# Properties predicted by machine learning for known or invented materials (not calculations)

Calculations on the point defect N_Te in zinc-blende ZnTe with ML-HSE (remark: further charges may be stable) yield a (0/1-) acceptor level above the valence band of 0.08 eV.
Calculations on the point defect V_As in Ge3As2Te6 (R-3m) with ML-r2SCAN+rVV10 with HSE06 band edges (remark: further charges may be stable) yield a (0/1-) acceptor level above the valence band of 0.00 eV.
With ML-r2SCAN with HSE06 band edges, we obtain for the point defect Li_Mg in GaMg2CuS4 (I-42m) (remark: further charges may be stable) a (0/1-) acceptor level above the valence band of 0.75 eV.
With ML-r2SCAN+rVV10 with HSE06 band edges, we obtain for the point defect V_Ag in Ag5Ga3Al2Te5S5 (P-1) (remark: further charges may be stable) a (0/1-) acceptor level above the valence band of 0.09 eV.
Calculations on the point defect Zn_Ga in GaZn2AgSe4 (I-42m) with ML-r2SCAN with HSE06 band edges (remark: further charges may be stable) yield a (0/1-) acceptor level above the valence band of 0.14 eV.
With ML-HSE, we obtain for S vacancy in BaYAgSe2S (Cmcm) (remark: further charges may be stable) a (0/1-) acceptor level above the valence band of 2.10 eV.
With ML-DD-RSH-CAM, we obtain for the point defect Te_Cd in Cd2TeS (R3m) (remark: further charges may be stable) a (0/1-) acceptor level above the valence band of 1.12 eV.
Calculations on the point defect N_O in aluminium tantalate (Pbcn) with ML-r2SCAN with HSE06 band edges (remark: further charges may be stable) yield a (0/1-) acceptor level above the valence band of 2.14 eV.
Calculations on O on S's site in Cu2SiSeS2 (Imm2) with ML-DD-RSH-CAM (remark: further charges may be stable) yield a (0/1-) acceptor level above the valence band of 1.62 eV.
Calculations on the point defect P_Si in benitoite-type BaSi4O9 with ML-r2SCAN with HSE06 band edges (remark: further charges may be stable) yield a (0/1-) acceptor level above the valence band of 4.95 eV.
Calculations on the point defect N_Te in HgBa3Te4 (Cmmm) with ML-HSE (remark: further charges may be stable) yield a (0/1-) acceptor level above the valence band of 0.75 eV.
Calculations on C on N's site in GaAl3N4 (Pmn21) with ML-r2SCAN with HSE06 band edges (remark: further charges may be stable) yield a (0/1-) acceptor level above the valence band of 1.69 eV.
Calculations on O vacancy in CuBO2 (Pna21) with ML-DD-RSH-CAM (remark: further charges may be stable) yield a (0/1-) acceptor level above the valence band of 3.14 eV.
Calculations on the point defect Sn_Sb in antimony(III) phosphate (P21/m) with ML-r2SCAN+rVV10 with HSE06 band edges (remark: further charges may be stable) yield a (0/1-) acceptor level above the valence band of 1.99 eV.
Calculations on N on O's site in Ca3SnO4 (C2/m) with ML-r2SCAN with HSE06 band edges (remark: further charges may be stable) yield a (0/1-) acceptor level above the valence band of 0.43 eV.
With ML-HSE, we obtain for the point defect Li_Ca in pectolite (NaCa2Si3O9H) (remark: further charges may be stable) a (0/1-) acceptor level above the valence band of 1.11 eV.